Compound  Symmetry  System  Functional  Result
cubic SnNiGe  F-43m  diffusion of interstitial nickel, path: the easiest  ML-r²SCAN on a learned potential's paths  activation barrier for hopping 0.72 eV
rhombohedral AuPdFe2Sc4  R-3m  -  ML-DFT-r2SCAN  ΔHf -0.43 eV/atom